Values estimated by a neural network for known or invented materials

According to an ML model of the study of a defect (r²SCAN, against HSE06's band edges), P incorporated on the S sublattice (P$_{S}$) in ordered Mg$_{0.75}$Hg$_{0.25}$S (P$\bar{4}$3m, No. 215) (remark: further charges may be stable) has a formation energy of the defect with the Fermi level at mid-gap, under growth conditions that favour it of 2.75 eV.

According to ML-r²SCAN+rVV10 with HSE06 band edges, a Te antisite on the Be site (Te$_{Be}$) in BeMgTe$_{2}$ (R3m, No. 160) (in the growth that favours it most) (remark: further charges may be stable) has an energy of defect formation with the Fermi level at the gap centre of 1.61 eV.

At the ML-r²SCAN+rVV10 with HSE06 band edges level, As incorporated on the S sublattice (As$_{S}$) in HfCaGe$_{2}$S$_{6}$ (R3, No. 146) (in the growth that favours it most) (remark: further charges may be stable) shows an energy of defect formation with the Fermi level at the gap centre of 1.50 eV.

According to ML-r²SCAN with HSE06 band edges, Mn incorporated on the Zn sublattice (Mn$_{Zn}$) in ZnGeAsP (Cc, No. 9) (in the growth that favours it most) (remark: further charges may be stable) has an energy of defect formation with the Fermi level at the gap centre of 0.30 eV.

At the ML-r²SCAN with HSE06 band edges level, a native Ti interstitial (Ti$_{i}$) in pyrochlore Ti$_{2}$Eu$_{2}$O$_{7}$ (in the growth that favours it most) (remark: further charges may be stable) shows an energy of defect formation with the Fermi level at the gap centre of -0.45 eV.

According to an ML model of the study of a defect (r²SCAN+rVV10, against HSE06's band edges, with one trapped carrier's self-interaction removed), Te incorporated on the I sublattice (Te$_{I}$) in germanium diiodide (Fddd, No. 70) (remark: further charges may be stable) has a formation energy of the defect with the Fermi level at mid-gap, under growth conditions that favour it of 0.07 eV.

According to ML-r²SCAN with HSE06 band edges, N incorporated on the S sublattice (N$_{S}$) in BiAgSCl$_{2}$ (Cmcm, No. 63) (in the growth that favours it most) (remark: further charges may be stable) has an energy of defect formation with the Fermi level at the gap centre of 2.95 eV.

At the ML-r²SCAN with HSE06 band edges level, Sm on Ag's site in BaAgP3O9 (P212121) (in the growth that favours it most) (remark: further charges may be stable) shows an energy of defect formation with the Fermi level at the gap centre of 3.84 eV.

According to an ML model of the study of a defect (r²SCAN+rVV10, against HSE06's band edges), H in an interstitial position (H$_{i}$) in SnZnCu$_{2}$Te$_{3}$S (Cm, No. 8) (remark: further charges may be stable) has a formation energy of the defect with the Fermi level at mid-gap, under growth conditions that favour it of 1.63 eV.

At the ML-r²SCAN with HSE06 band edges level, N incorporated on the S sublattice (N$_{S}$) in silicon disulfide (I$\bar{4}$2d, No. 122) (in the growth that favours it most) (remark: further charges may be stable) shows an energy of defect formation with the Fermi level at the gap centre of 1.59 eV.

At the ML-r²SCAN+rVV10 with HSE06 band edges level, the Ag vacancy (V$_{Ag}$) in GaHg$_{2}$AgSe$_{4}$ (I$\bar{4}$2m, No. 121) (in the growth that favours it most) (remark: further charges may be stable) shows an energy of defect formation with the Fermi level at the gap centre of 0.44 eV.

According to an ML model of the study of a defect (r²SCAN, against HSE06's band edges), interstitial Pd in MgGaON (Pca21) (remark: further charges may be stable) has a formation energy of the defect with the Fermi level at mid-gap, under growth conditions that favour it of 5.83 eV.

According to an ML model of the study of a defect (r²SCAN+rVV10, against HSE06's band edges), H in an interstitial position (H$_{i}$) in Al$_{2}$Ba$_{3}$P$_{4}$ (Pnma, No. 62) (remark: further charges may be stable) has a formation energy of the defect with the Fermi level at mid-gap, under growth conditions that favour it of 0.95 eV.

According to an ML model of the study of a defect (r²SCAN, against HSE06's band edges), Cr on Si's site in AgCuHgSiSe4 (I-4) (remark: further charges may be stable) has a formation energy of the defect with the Fermi level at mid-gap, under growth conditions that favour it of 1.20 eV.

According to ML-r²SCAN with HSE06 band edges, Ba on Rb's site in RbIn5S8 (F-43m) (in the growth that favours it most) (remark: further charges may be stable) has an energy of defect formation with the Fermi level at the gap centre of -0.64 eV.

At the ML model of the study of a defect (r²SCAN+rVV10, against HSE06's band edges) level, F incorporated on the Se sublattice (F$_{Se}$) in tungsten diselenide (P6$_{3}$/mmc, No. 194) (remark: further charges may be stable) shows a formation energy of the defect with the Fermi level at mid-gap, under growth conditions that favour it of 1.92 eV.

At the ML-r²SCAN with HSE06 band edges level, interstitial H in Y2Os2O7 (Fd-3m) (in the growth that favours it most) (remark: further charges may be stable) shows an energy of defect formation with the Fermi level at the gap centre of 1.11 eV.

According to ML-r²SCAN with HSE06 band edges, Mg incorporated on the Al sublattice (Mg$_{Al}$) in Al$_{2}$CS (P$\bar{4}$m2, No. 115) (in the growth that favours it most) (remark: further charges may be stable) has an energy of defect formation with the Fermi level at the gap centre of 2.62 eV.

At the ML model of the study of a defect (r²SCAN, against HSE06's band edges) level, Mn incorporated on the Sn sublattice (Mn$_{Sn}$) in magnesium metastannate (R$\bar{3}$, No. 148) (remark: further charges may be stable) shows a formation energy of the defect with the Fermi level at mid-gap, under growth conditions that favour it of 0.34 eV.

According to ML-r²SCAN with HSE06 band edges, Tm incorporated on the Ba sublattice (Tm$_{Ba}$) in Ga$_{2}$BaSi$_{2}$O$_{8}$ (C2/c, No. 15) (in the growth that favours it most) (remark: further charges may be stable) has an energy of defect formation with the Fermi level at the gap centre of 1.32 eV.

At the ML model of the study of a defect (r²SCAN+rVV10, against HSE06's band edges, with one trapped carrier's self-interaction removed) level, La incorporated on the Ca sublattice (La$_{Ca}$) in Ca$_{4}$PBr$_{5}$ (C2/m, No. 12) (remark: further charges may be stable) shows a formation energy of the defect with the Fermi level at mid-gap, under growth conditions that favour it of 0.08 eV.

At the ML-r²SCAN with HSE06 band edges level, N on O's site in AgInW2O8 (P2/c) (in the growth that favours it most) (remark: further charges may be stable) shows an energy of defect formation with the Fermi level at the gap centre of 3.55 eV.

According to ML-r²SCAN with HSE06 band edges, Po on P's site in HgPbP14 (Pnma) (in the growth that favours it most) (remark: further charges may be stable) has an energy of defect formation with the Fermi level at the gap centre of 0.96 eV.